Surrogate-model predictions

With ML-estimated HSE, we obtain for O on N's site next to interstitial Be in wurtzite GaN (P63mc) (remark: shallow levels aren't counted) a (+/3+) charge transition level above the VBM of 2.56 eV.